Predictions of a model fitted to DFT for possibly hypothetical materials (not calculations):

Y8NbPd8Bi7 (F-43m), (110) surface / ML-r2SCAN / surface energy σ: 1.11 J/m^2